| Crystal | Symmetry | Method | Result |
|---|---|---|---|
| Cl4EuLa3Se4 | Pmm2, no. 25 | ML-r2SCAN meta-GGA | electron density of states mass 6 m_e |
| IrMg2Ni | P4/mmm, no. 123 | ML-r2SCAN meta-GGA | formation energy with spin-orbit coupling -0.2 eV/atom |